Machine-learning estimates, not calculations

Formula  Theory  Remark  Result
Ru$_{5}$Si$_{3}$(010) (Pbam) grown on Ni$_{2}$In$_{3}$(01$\bar{1}$1) (P$\bar{3}$m1)  ML-estimated r2SCAN+rVV10  -  work of separation (WoS) 2.94 J m-2
Rh(001)/Al-terminated 211 MAX-type Nb$_{2}$AlC(0001) interface  ML-estimated r2SCAN+rVV10  this method has passed no lab check, and failed one on pairs that react  interfacial cleavage energy 5.77 J m-2
Fm-3m HfC(100) on P63/mmc AuSn(10-10)  ML-estimated r2SCAN+rVV10  -  work of separation (WoS) 1.15 J m-2
VB(001) (Cmcm) grown on TlBiS$_{2}$(0001) (R$\bar{3}$m)  ML-estimated r2SCAN+rVV10  this method failed a lab check: work of separation  work of separation (WoS) 0.75 J m-2
Pna21 MgSiN2(010) on Pnma Sr2Si(001)  ML-estimated r2SCAN+rVV10  -  work of separation (WoS) 1.12 J m-2
TiIr$_{3}$(110) (Pm$\bar{3}$m) grown on Cu$_{3}$TaS$_{4}$(110) (P$\bar{4}$3m)  ML-estimated r2SCAN+rVV10  this method failed a lab check: work of separation  work of separation (WoS) 2.29 J m-2
Fm-3m Co2MnGe(100) on P4/nmm BaHfN2(001)  ML-estimated r2SCAN+rVV10  this method failed a lab check: work of separation  work of separation (WoS) 1.75 J m-2
F-43m SiC(110) on R-3m CaCN2(01-12)  ML-estimated r2SCAN+rVV10  -  work of separation (WoS) 1.05 J m-2